ML estimates for real and hypothetical materials (not simulated directly):

| crystal | space group | system | theory | remark | result |
|---|---|---|---|---|---|
| BaSm2S4 | Pnma | - | ML-r²SCAN and r²SCAN+rVV10 | - | static dielectric constant κ 15 |
| tetragonal LaIn(NO4)2 | I-4m2 | temp. 300 K | ML-r2SCAN | - | κ_L (isotopically pure) 1.7 W m⁻¹ K⁻¹ |
| monolayer WS2 on Cu(110) | - | - | ML-r²SCAN+rVV10 | - | energy per unit area to separate the interface into unrelaxed slabs 1.0 J m-2 |
| triclinic K2NaNi3O6(010) slab | P-1 | - | ML-r2SCAN | - | ionization potential 2.7 eV |
| Hf69B20Si11 metallic glass | - | - | ML-r2SCAN | a learned potential made the glass | mass density 12.3 g/cm³ |
| magnesium contact to 3C-SiC (110) | - | - | ML-r2SCAN | - | interface energy per unit area 1.7 J m-2 |
| orthorhombic Ba2TaN3 | Cmcm | - | ML-HSE06 | - | clamped-ion dielectric permittivity ε(∞) 5.8 |
| SrLi2TeIr2Se4 | Pmm2 | - | ML-GW (G0W0 from r²SCAN) | - | predicted E_g 1.2 eV |
| monoclinic K3Li2Tl4V2RhCl18 | C2 | - | ML-r²SCAN+U+rVV10 | - | effective mass of a hole (m*_h) 7 mₑ |
| amorphous As43Sb11S46 | - | - | ML-HSE06 | a learned potential made the glass | predicted gap without tail states 2.2 eV |
| orthorhombic nickel germanate | Cmc2_1 | - | ML-r²SCAN0 | without LO-TO splitting | maximum zone-center phonon frequency (no LO-TO splitting) 779 1/cm |
| SnOS | I212121 | - | ML-HSE06 | - | predicted E_g 2.3 eV |